Ba2Y2MnGa4Ni3 (P6/mmm) by ML-DFT-r2SCAN -> estimated E_g 0.00 eV
Zn4Te2O7(OH)2·H2O (Imm2) by ML-DFT-r2SCAN -> ε(0) 7.6
Ta₈Nb₅Mo₄Rh₂ (P6̄2m) by ML-DFT-r2SCAN -> formation energy per atom -0.21 eV per atom
MgBe2P2 (P-4m2), (112) surface by ML-DFT-r2SCAN -> surface energy γ 0.65 J/m^2
AgSr₆O₆F (R3̄) by ML-QSGW -> estimated E_g 5.73 eV
P63/mmc BN(0001) on P4/nmm NdSF(001) by ML-r2SCAN+rVV10 with HSE06 band edges (remark: 4f levels left out) -> valence band offset of BN with respect to NdSF 0.22 eV
MgCdSb₄ (C222₁), substitutional Si impurity at the Sb site, defect formation energy minimized over growth conditions by ML-r2SCAN+rVV10 with HSE06 band edges (remark: further charges may be stable) -> defect formation energy E^f for a mid-gap Fermi level 1.10 eV
Ta-doped Al at 800 K by ML-DFT-r2SCAN -> GB segregation free energy -0.31 eV
In₂AsP(001) contacted by trichromium silicide by ML-DFT-r2SCAN -> γ_int 1.71 J/m^2
RaBe11Zn9Sb2P12 (Cm) by ML-DFT-r2SCAN -> hole effective mass 0.39 mₑ
glassy Se-Sn-P (38 at.% Sn and 22 at.% P, balance Se) by ML-r2SCAN+rVV10 (remark: a learned potential made the glass) -> ΔE_f -0.17 eV per atom
Sr₂BN₂Cl (Pnma), neutral missing Cl atom, Cl-rich chemical potentials by ML-DFT-r2SCAN -> ΔE_f 5.01 eV
In0.875Ga0.125As/Zn0.3125Cd0.25Mg0.4375Se on GaSb(110) by ML-HSE06+SOC (remark: this method failed a lab check) -> valence band offset of In₀.₈₇₅Ga₀.₁₂₅As with respect to Zn₀.₃₁₂₅Cd₀.₂₅Mg₀.₄₃₇₅Se 1.16 eV
glassy H-B-Al (31 at.% B and 20 at.% Al, balance H, 1.984 g/cm3) by ML-DFT-r2SCAN (remark: a learned potential made the glass) -> static relative permittivity ε_r 9.5
glassy Lu-Sn-In-O (cation ratio Lu:Sn:In = 54:30:16) by ML-r2SCAN+rVV10 (remark: a learned potential made the glass) -> ΔE_f -2.78 eV per atom
sodium(110) deposited on sodium fluoride (110) by ML-r2SCAN+rVV10 with HSE06 band edges -> n-type barrier height 1.67 eV
glassy Zr-Si-W (44 at.% Si and 7 at.% W, balance Zr) by ML-DFT-r2SCAN (remark: a learned potential made the glass; the modulus is about 15% above a fully relaxed glass's) -> tensile modulus 149 GPa
Y₃IrPtAl₂Sb₂ (Amm2) by ML-DFT-r2SCAN -> plasma frequency ω_p 2.34 eV
La0.5Y0.5ScO3/Sr0.5Pb0.5Sn0.75Ge0.25O3 on NdScO3(001) by an ML model of a dielectric-dependent hybrid+SOC (remark: this method failed a lab check) -> valence band offset of La₀.₅Y₀.₅ScO₃ with respect to Sr₀.₅Pb₀.₅Sn₀.₇₅Ge₀.₂₅O₃ -0.47 eV
CuSe2 on F-terminated diamond(110) by ML-DFT-r2SCAN -> γ_int -4.00 J/m^2
BaHfₓTi₁₋ₓO₃ (x = 0.75)/KₓAg₁₋ₓTaO₃ (x = 0.5) heterojunction, coherently strained to (001)-oriented SrTi₀.₇₅Ge₀.₂₅O₃ by an ML model of a dielectric-dependent hybrid+SOC (remark: this method failed a lab check) -> conduction band offset of K₀.₅Ag₀.₅TaO₃ with respect to BaHf₀.₇₅Ti₀.₂₅O₃ -0.60 eV
glassy Si-La-Ta-O (cation ratio Si:La:Ta = 43:40:17) by ML-r2SCAN with HSE06's shift (remark: a learned potential made the glass; this method failed a lab check) -> estimated Tauc gap 5.56 eV
Si5Te6 (R3m) by ML-DFT-HSE06 -> estimated E_g 0.00 eV
diamond(001) contacted by VRh₃ by ML-DFT-r2SCAN -> γ_int 3.96 J/m^2